Estimated by a model fitted to DFT

At the surrogate HSE06 level, the nearest-neighbour configuration of Si at a site normally held by O and a single Li interstitial in alpha-quartz SiO2 (P3221) shows a binding energy (positive if they attract) (Si_O(0) + Li_i(+1) → Si_O–Li_i(+1)) of 0.35 eV.

According to estimated HSE06, one Ge atom in place of a host Al atom directly beside interstitial Cl in wurtzite AlN (P63mc) has a E_B (neutral) of 2.75 eV.

According to surrogate HSE06, a nearest-neighbor pair of tin on the magnesium site and fluorine at an oxygen site in MgO (Fm-3m) has a binding energy (positive if they attract) (F_O(+1) + Sn_Mg(-1) → F_O–Sn_Mg(0)) of 1.09 eV.

At the ML-predicted HSE06 level, the nearest-neighbour pair of interstitial F and N at an interstitial site in cubic Y2O3 (Ia-3) shows a binding energy with the Fermi level at the conduction band's bottom of -0.42 eV.

At the surrogate HSE06 level, La on Al's site next to interstitial Mn in α-Al2O3 (R-3c) shows an association energy for La_Al(+1) + Mn_i(+3) → La_Al–Mn_i(+4) of 0.18 eV.

At the ML-estimated HSE06 level, a nearest-neighbor pair of a Ni atom at an interstitial site and Sc replacing a Zr atom in monoclinic ZrO2 (P21/c) shows a binding energy (attraction positive) for Sc_Zr(-1) + Ni_i(+3) → Sc_Zr–Ni_i(+2) of 1.05 eV.

At the estimated HSE06 level, interstitial Mn next to interstitial Ni in diamond cubic Si (Fd-3m) shows a complex binding energy with E_F at the valence band's top of 0.22 eV.

At the ML-estimated HSE06 level, C on Ga's site next to Na on Ga's site in wurtzite GaN shows a binding energy of the pair in charge state 0 of 1.86 eV.

According to ML-HSE06, a nickel atom at an interstitial site beside an extra, interstitial sodium atom in zinc-blende GaAs (F-43m) has a stabilization energy of the pair in Na_i(+1) + Ni_i(0) → Na_i–Ni_i(+1) of 0.12 eV.

At the ML-estimated HSE06 level, a nearest-neighbor pair of indium on the zinc site and fluorine replacing a selenium atom in zinc-blende ZnSe (F-43m) shows a neutral binding energy of 1.43 eV.

At the ML-HSE06 level, a vacancy of Ga next to a vacancy of Ga in β-Ga2O3 (C2/m) shows a binding energy (positive if they attract) (v_Ga(-2) + v_Ga(-2) → v_Ga–v_Ga(-4)) of -0.24 eV.

At the ML-HSE06 level, a single Nb atom replacing Zn paired with Zn substituting for Ga at nearest-neighbour distance in InGaZnO4 (P2/m) (an ordered alloy) shows a charge-neutral pair binding energy of 2.83 eV.

At the ML-estimated HSE06 level, the Sn_C-Zn_C complex in cubic diamond (C) shows a charge-conserving binding energy for Sn_C(0) + Zn_C(0) → Sn_C–Zn_C(0) of 3.9 eV.

According to ML-estimated HSE06, the first-neighbour pair formed by the W_Hf substitutional defect and an interstitial C atom in monoclinic HfO2 has a binding energy (positive if they attract) (Fermi level at the conduction band's bottom) of 0.37 eV.

According to ML-HSE06, a Mn_i interstitial beside Cu replacing a Zn atom in B4 ZnO has a fixed-charge binding energy for Cu_Zn(0) + Mn_i(+3) → Cu_Zn–Mn_i(+3) of 0.6 eV.

According to ML-predicted HSE06, a nearest-neighbor pair of a nickel atom at an interstitial site and zinc at a boron site in zinc-blende BAs has a neutral-state association energy of 0.44 eV.

According to ML-predicted HSE06, an In_Si substitution beside B in place of one Ge atom in zinc-blende SiGe (F-43m) (an ordered alloy) has a neutral binding energy of -0.15 eV.

At the ML-estimated HSE06 level, Al on Si's site next to Fe on Si's site in β-Si3N4 (P63/m) shows an energy released by the reaction Al_Si(-1) + Fe_Si(0) → Al_Si–Fe_Si(-1) of 0.18 eV.

According to ML-HSE06, In on Ti's site next to P on O's site in rutile TiO2 (P42/mnm) has a binding energy of the pair in charge state +4 of 0.53 eV.

According to estimated HSE06, the Al_In-Y_In complex in bixbyite In2O3 has a reaction energy gain for Al_In(0) + Y_In(0) → Al_In–Y_In(0) of 0.05 eV.

At the estimated HSE06 level, C on the N sublattice in the first coordination shell of one Mg atom in place of a host B atom in bulk hexagonal BN shows a complex binding energy for total charge -1 of 0.2 eV.

At the ML-estimated HSE06 level, the nearest-neighbour pair of substitutional Sr on the Sn site and Ga at a site normally held by Sn in rutile SnO2 (P42/mnm) shows a binding energy with the Fermi level at mid-gap of 0.16 eV.

At the ML-predicted HSE06 level, Li on Hf's site next to Mg on Hf's site in HfZrO4 (Pc) (an ordered alloy) shows an association energy for Li_Hf(0) + Mg_Hf(0) → Li_Hf–Mg_Hf(0) of 1.6 eV.

According to ML-estimated HSE06, the nearest-neighbour pair of Al occupying one Si site and a single Cu interstitial in 4H-SiC (P63mc) has a binding energy of the 0 complex of 0.85 eV.